1. BaNb2N4 in P21/m, No. 11: ML-DFT-HSE06 E_form -1.04 eV atom⁻¹
2. MgCdSi2As4 in I-4, No. 82: ML-r²SCAN+rVV10 E_form -0.30 eV atom⁻¹